Estimates for ideal, clean interfaces

{"formula": "ZrH2(101)/Mg3NF3(100)", "xc": "ML-predicted r²SCAN+rVV10", "remark": "this method failed a lab check: work of separation", "work of separation [J m-2]": 1.13}
{"formula": "P4/mbm RbAlF4(001) on P42/nmc HfO2(001)", "xc": "ML-predicted r²SCAN+rVV10", "work of separation [J m-2]": 0.14}
{"formula": "NbAs(001)/YB12(110)", "xc": "ML-predicted r²SCAN+rVV10", "work of separation [J m-2]": 4.45}
{"formula": "LaRu2(111)/PaAs2(001)", "xc": "ML-predicted r²SCAN+rVV10", "work of separation [J m-2]": 2.02}
{"formula": "Na(110)/ZnSiAs2(110)", "xc": "ML-predicted r²SCAN+rVV10", "remark": "this method failed a lab check: work of separation", "work of separation [J m-2]": 1.17}
{"formula": "Mo2N(100)/HfSi(001)", "xc": "ML-predicted r²SCAN+rVV10", "work of separation [J m-2]": 3.03}
{"formula": "Cu6Sn5(001)/ZnAs(100)", "xc": "ML-predicted r²SCAN+rVV10", "remark": "this method failed a lab check: work of separation", "work of separation [J m-2]": 1.17}
{"formula": "I4/mcm CuAl2(101) on Pm-3m MgPd(100)", "xc": "ML-predicted r²SCAN+rVV10", "work of separation [J m-2]": 3.54}
{"formula": "ScAl3(100)/SrHg(100)", "xc": "ML-predicted r²SCAN+rVV10", "work of separation [J m-2]": 2.11}
{"formula": "Nb(110) on BeO(11−20) (wurtzite structure)", "xc": "ML-predicted r²SCAN+rVV10", "remark": "this method failed a lab check: a work of adhesion's change between two substrates", "work of separation [J m-2]": 1.32}
{"formula": "Re(0001)/ScPt3(111)", "xc": "ML-predicted r²SCAN+rVV10", "work of separation [J m-2]": 5.11}
{"formula": "RuB2(001)/BeAl2O4(100)", "xc": "ML-predicted r²SCAN+rVV10", "remark": "this method failed a lab check: work of separation", "work of separation [J m-2]": 3.11}
{"formula": "PbI2(0001)/BiOCl(001)", "xc": "ML-predicted r²SCAN+rVV10", "work of separation [J m-2]": 0.2}
{"formula": "LaZn(110)/rock-salt NbN(100)", "xc": "ML-predicted r²SCAN+rVV10", "work of separation [J m-2]": 2.12}
{"formula": "TiC(100)/WN(10-10)", "xc": "ML-predicted r²SCAN+rVV10", "work of separation [J m-2]": 0.96}
{"formula": "P42/mnm MoO2(100) on I4/mmm NbGa3(001)", "xc": "ML-predicted r²SCAN+rVV10", "work of separation [J m-2]": 1.99}
{"formula": "FeAl3Si2(001)/GaSb(100)", "xc": "ML-predicted r²SCAN+rVV10", "remark": "this method failed a lab check: work of separation", "work of separation [J m-2]": 2.12}
{"formula": "YGe3(001)/Re(10-10)", "xc": "ML-predicted r²SCAN+rVV10", "work of separation [J m-2]": 3.31}
{"formula": "Fdd2 Y3Ge5(010) on I4/m Ta4N5(100)", "xc": "ML-predicted r²SCAN+rVV10", "work of separation [J m-2]": 2.06}
{"formula": "Pa(110)/SrMg(110)", "xc": "ML-predicted r²SCAN+rVV10", "work of separation [J m-2]": 1.79}
{"formula": "Im-3m Fe(110) on C2/m Y2Si2O7(010)", "xc": "ML-predicted r²SCAN+rVV10", "remark": "this method failed a lab check: work of separation", "work of separation [J m-2]": 0.81}
{"formula": "P-1 Fe3Al2Si3(001) on P63/mmc WSe2(0001)", "xc": "ML-predicted r²SCAN+rVV10", "work of separation [J m-2]": 0.83}
{"formula": "MgGeP2(100)/InGaN2(100) [wurtzite (11-20)]", "xc": "ML-predicted r²SCAN+rVV10", "work of separation [J m-2]": 1.61}
{"formula": "TaRu(110)/Ba2SnO4(001)", "xc": "ML-predicted r²SCAN+rVV10", "remark": "this method failed a lab check: work of separation", "work of separation [J m-2]": 1.95}
{"formula": "Sr2Si(001)/TiO2(112) [I4_1/amd]", "xc": "ML-predicted r²SCAN+rVV10", "work of separation [J m-2]": 0.99}
{"formula": "TaN(11-20) [P-62m]/VB(001)", "xc": "ML-predicted r²SCAN+rVV10", "work of separation [J m-2]": 3.53}
{"formula": "Ru4Si3(001)/NbRu(111)", "xc": "ML-predicted r²SCAN+rVV10", "work of separation [J m-2]": 5.28}
{"formula": "cubic HfO2(110)/hexagonal GaN(11-20)", "xc": "ML-predicted r²SCAN+rVV10", "work of separation [J m-2]": 1.52}
{"formula": "SrMg(100)/MoP(10-11)", "xc": "ML-predicted r²SCAN+rVV10", "work of separation [J m-2]": 2.58}
{"formula": "Sc2Te3(001)/LaScO3(001)", "xc": "ML-predicted r²SCAN+rVV10", "work of separation [J m-2]": 1.49}
{"formula": "P-62m Pt2Ge(10-11) on P21/m Nb2Se3(10-1)", "xc": "ML-predicted r²SCAN+rVV10", "work of separation [J m-2]": 1.21}
{"formula": "SrNbO3(010)/YGe(111)", "xc": "ML-predicted r²SCAN+rVV10", "work of separation [J m-2]": 1.78}